Surrogate-model predictions

Interstitial F next to interstitial N in baddeleyite-type HfO2 was studied in estimated HSE06, where its complex binding energy, F_i(0) + N_i(+3) → F_i–N_i(+3) equals 0.87 eV.
Within ML-HSE06, the 1NN complex of Pd occupying one C site with Be substituting for C in 3C-SiC (space group F-43m) (remark: shallow levels aren't counted) is found to have a transition level above valence band (+2/+1) of 0.35 eV.
Within ML-HSE06, a nearest-neighbor pair of a Sn_Al substitution and B substituting for Al in wurtzite AlN is found to have a complex binding energy, B_Al(0) + Sn_Al(-1) → B_Al–Sn_Al(-1) of 0.72 eV.
B on Zr's site next to Se on O's site in monoclinic ZrO2 was studied in ML-HSE06, where its binding energy, neutral complex from neutral partners equals 2.58 eV.